Compound & Space group & Case & Theory & Remark & Result \\
\hline
NbW on an amorphous HfO$_2$ substrate & - & - & ML-r2SCAN & a learned potential made the glass; this method failed a lab check & WF_eff 3.77 eV \\
Pb$_4$Sb$_{15}$ & I$\bar{4}$3d & - & ML-r2SCAN & - & plasma energy ħω_p 2.45 eV \\
BaFrO$_3$ & C2 & - & ML-r2SCAN+U & - & hole effective mass 5.9 m0 \\
AsTe$_3$V$_3$ & P6$_3$/m & - & ML-r2SCAN & - & bulk modulus B$_0$ 47.6 GPa \\
interface of Cd$_{0.0625}$Mg$_{0.9375}$Se$_{0.6875}$Te$_{0.3125}$ with InP, strained to InAs (001) & - & - & ML-HSE06 with spin–orbit coupling & this method failed a lab check & conduction band step from Cd$_{0.0625}$Mg$_{0.9375}$Se$_{0.6875}$Te$_{0.3125}$ to InP -0.91 eV \\
C$_8$H$_{14}$Cl$_2$Te$_{10}$ & P$\bar{1}$ & - & ML-r2SCAN+rVV10 & - & hole effective mass 1.24 m0 \\
AlFO & Cmcm & F self-interstitial (F$_\text{i}$) & ML-HSE06 & further charges may be stable & acceptor ionization energy (−1/0) 2.02 eV \\
glassy 71.8TeO$_2$–16Y$_2$O$_3$–12.2La$_2$O$_3$ (mol%) & - & - & ML-r2SCAN & a learned potential made the glass & energy of formation (E$_{form}$) -2.29 eV per atom \\